According to ML-DFT-r2SCAN, the (30-31) surface of HoNbB4 [P6/mmm] has a work function of 3.5 eV.

According to ML-DFT-r2SCAN, copper containing dissolved thallium at 500 kelvin has a Gibbs energy of GB segregation of -0.8 eV.

At the ML-DFT-r2SCAN level, Sn as a dilute alloying solute in ω-Hf shows a dissolution energy from the elemental solute of -0.7 eV.

According to ML-r2SCAN+rVV10 with HSE06 band edges, the single-layer phosphorene/graphite interface (remark: this method failed a lab check) has an E$_c$ − E$_F$ at the interface of 0.7 eV.

According to ML-DFT-r2SCAN, LuWO$_4$Cl(101) [P$\bar{1}$] has an ionization energy of 8.1 eV.

According to ML-HSE06 + SOC, InAlP (In fraction 0.9375)/In$_{0.125}$Al$_{0.6875}$Ga$_{0.1875}$As on a (001) InAs substrate (remark: this method failed a lab check) has a CBO (In$_{0.125}$Al$_{0.6875}$Ga$_{0.1875}$As − In$_{0.9375}$Al$_{0.0625}$P) of 0.3 eV.

At the ML-DFT-r2SCAN level, Pt$_3$Mo/a-ZrO$_2$, with 7 interfacial O atoms per nm² (remark: a learned potential made the glass) shows an unrelaxed work of separation of 2.8 J m-2.

At the ML-DFT-r2SCAN level, the (Si_N + N_Si) defect complex in V$_3$SiN [Cmcm] (charge: 0) shows a defect formation energy E$_{form}$ of a closely spaced antisite pair of 3.6 eV.

According to ML-DFT-HSE06, a bismuth-on-sulfur antisite in BiLaS$_3$ [P2$_1$/m] (remark: further charges may be stable) has an acceptor ionization energy (0/−1) of 0.9 eV.

According to an ML model of a dielectric-dependent hybrid + SOC, β-(Al$_{0.75}$In$_{0.25}$)$_2$O$_3$/β-(Al$_{0.375}$Ga$_{0.625}$)$_2$O$_3$ on a (010) β-Al$_{1.25}$Ga$_{0.75}$O$_3$ substrate (remark: this method failed a lab check) has a VBO (β-Al$_{1.5}$In$_{0.5}$O$_3$ − β-Al$_{0.75}$Ga$_{1.25}$O$_3$) of -0.2 eV.

According to ML-r2SCAN+rVV10 with HSE06 band edges, an antimony-on-tin antisite in KSn$_2$Sb$_3$ [Cc] (remark: further charges may be stable) has an acceptor ionization energy (0/−1) of 0.3 eV.

At the ML-DFT-r2SCAN level, Mn$_5$Si$_4$C$_3$ [P$\bar{6}$m2] shows a K$_0$ of 209 GPa.

At the ML-r2SCAN with HSE06 band edges level, the interface between YB$_{12}$ and Si(111) (remark: this method failed a lab check) shows an E$_c$ − E$_F$ at the interface of 0.5 eV.

According to ML-DFT-r2SCAN, V$_2$Nb(10$\bar{1}$0) [P$\bar{3}$m1] has a surface energy per unit area of 2.6 J m-2.

According to ML-DFT-HSE06, Co on Zr's site in Hf7ZrO16 [P1] (remark: further charges may be stable) has an acceptor ionization energy (0/−1) of 0.9 eV.

At the ML-HSE06 + SOC level, InAlP (In fraction 0.5)/AlAsP (P fraction 0.5625) on a (110) Ge substrate (remark: this method failed a lab check) shows a CBO (AlAs$_{0.4375}$P$_{0.5625}$ − In$_{0.5}$Al$_{0.5}$P) of -0.1 eV.

According to ML-r2SCAN+rVV10, IrBiTe$_4$ [P2/m] has a formation energy per atom of -0.2 eV/atom.

According to ML-r2SCAN+rVV10 with HSE06 band edges, the rhombohedral InF$_3$(01$\bar{1}$2)/tetragonal CaHI(001) heterojunction has a VBO (InF$_3$ − CaHI) of -4.5 eV.

At the ML-r2SCAN+rVV10 level, CsInO(110) [Cmce] shows a surface energy per unit area of 0.3 J m-2.

At the ML-r2SCAN+rVV10 level, Rb$_2$BaPaSe$_2$S$_2$ [P3m1] shows a formation energy per atom of -1.9 eV/atom.

At the ML-DFT-PBEsol level, YbNi$_3$As$_2$ [C2/m] shows a K$_0$ of 141 GPa.

According to ML-DFT-r2SCAN, melt-quenched amorphous Ge$_{37}$Se$_{42}$Te$_{21}$ (remark: a learned potential made the glass) has an ε$_s$ of 14.

According to ML-r2SCAN+rVV10, Y$_2$Pt$_2$Ge [P4/mbm] has a predicted E$_g$ of 0.0 eV.

According to ML-DFT-HSE06, Pb12CdPt5O18 [P-1] has a formation energy per atom of -0.9 eV/atom.

At the ML-HSE06 + SOC level, In0.875Al0.125P/AlAs0.3125P0.6875 on GaAs(001) (remark: this method failed a lab check) shows a VBO (In$_{0.875}$Al$_{0.125}$P − AlAs$_{0.3125}$P$_{0.6875}$) of 0.3 eV.

According to ML-DFT-r2SCAN, Ca6BiAl(BO3)6 [R-3] (remark: without LO-TO splitting) has a highest phonon wavenumber at q = 0 (without LO–TO splitting) of 1354 cm^-1.

At the ML-HSE06 + SOC level, AlGaAs (Al fraction 0.5625)/AlGaAs (Al fraction 0.875) on a (001) InP substrate (remark: this method failed a lab check) shows a CBO (Al$_{0.875}$Ga$_{0.125}$As − Al$_{0.5625}$Ga$_{0.4375}$As) of -0.1 eV.

At the ML-DFT-r2SCAN level, the interface between ZrOs and InP(001) shows an interface energy per unit area of 0.2 J m-2.

At the ML-DFT-r2SCAN level, Pb$_7$Bi$_4$Se$_{13}$ [C2/m] shows a K$_0$ of 36 GPa.

At the ML-r2SCAN+rVV10 level, Sr$_2$CoAl [R3m] shows a predicted E$_g$ of 0.0 eV.

At the ML-r2SCAN+rVV10 level, K$_2$Rb$_6$Mg$_4$Si$_3$SnS$_{16}$(110) [P$\bar{1}$] (from the bulk band edges) shows an ionization energy of 4.7 eV.

At the ML-DFT-r2SCAN level, Y$_4$GaCSb [Cmcm] shows a Drude plasma energy ħΩ_p of 1.1 eV.